Surrogate-model predictions

Crystal, Space group, System, Method, Migration barrier [eV]
rhombohedral LiTaO3, -, "diffusion of interstitial Sb, triply positive", surrogate HSE, 2.05
Y2O3, Ia-3, "Ni migration by the vacancy mechanism, bixbyite, on Y's site, paired with a vacancy of Y, charge -2", ML-estimated HSE, 2.44
InGaAs2, P-4m2, "Mn migration by the interstitial mechanism, ordered zinc-blende, charge +1", ML-predicted r²SCAN, 0.44
Ir, -, Va(Ir)-mediated Ga(Ir) diffusion, surrogate r²SCAN, 2.35
4H-SiC, -, "diffusion of interstitial As, singly negative", estimated r²SCAN, 1.8
AlAs, F-43m, "P migration by the vacancy mechanism, zinc-blende, on As's site, paired with a vacancy of As, charge -2", ML-estimated HSE, 2.56
InP, -, "diffusion of interstitial Mo, triply positive", ML-estimated HSE, 1.82
CdTe, -, "diffusion of interstitial In, triply positive", estimated HSE, 1.03
HfO2, P21/c, "Ru migration by the interstitial mechanism, monoclinic, charge +3", estimated HSE, 3.53
Si, -, "diffusion of interstitial Bi, singly positive", ML-r²SCAN, 1.19
Si3N4, P63/m, "Ti migration by the interstitial mechanism, β-phase, charge 0", estimated r²SCAN, 0.54
GaAs, -, "Va(As)-mediated C(As) diffusion, doubly positive", ML-estimated HSE, 2.35
diamond-cubic C, -, "manganese–vacancy pair moving on the carbon sublattice, doubly positive", surrogate r²SCAN, 7.85
tetragonal SnO, -, "Va(O)-mediated Te(O) diffusion, net charge 0", ML-r²SCAN, 2.26
monoclinic ZrO2, -, "diffusion of interstitial Mo, triply positive", ML-predicted HSE, 2.57
orthorhombic YF3, -, "diffusion of interstitial Ga, singly positive", ML-predicted HSE, 0.91
Ga2O3, C2/m, "C migration by the interstitial mechanism, β-phase, charge -2", ML-estimated r²SCAN, 1.53
α-quartz GeO2, -, "diffusion of interstitial H, singly negative", surrogate HSE, 0.64
bixbyite Sc2O3, -, "diffusion of interstitial Sn, net charge 0", ML-r²SCAN, 1.27
corundum Al2O3, -, "diffusion of interstitial Cd, doubly positive", estimated r²SCAN, 2.21
cuprite Cu2O, -, "diffusion of interstitial N, singly negative", surrogate HSE, 0.96
GaSb, -, "diffusion of interstitial Ge, doubly positive", ML-predicted HSE, 1.15
GaP, -, "Va(P)-mediated F(P) diffusion, singly negative", estimated HSE, 2.63
zircon-type HfSiO4, -, "diffusion of interstitial S, net charge 0", ML-HSE, 0.59
ZnO, -, "Va(O)-mediated Te(O) diffusion, net charge 0", estimated r²SCAN, 2.88
InGaZnO4, P2/m, "Mn migration by the interstitial mechanism, ordered crystalline, charge 0", ML-predicted r²SCAN, 0.4
rock salt TaC, -, vacancy-mediated vanadium diffusion on the Ta sublattice, ML-r²SCAN, 4.76
ZnSe, -, "diffusion of interstitial As, singly positive", ML-estimated r²SCAN, 0.51
In2O3, Ia-3, "H migration by the interstitial mechanism, bixbyite, charge +1", ML-r²SCAN, 0.84
rhombohedral LaAlO3, -, "diffusion of interstitial N, triply positive", ML-r²SCAN, 1
Al, Fm-3m, "Hf migration by the vacancy mechanism, fcc, on Al's site, paired with a vacancy of Al", estimated r²SCAN, 1.85
wurtzite BeO, -, "diffusion of interstitial N, triply positive", ML-r²SCAN, 2.17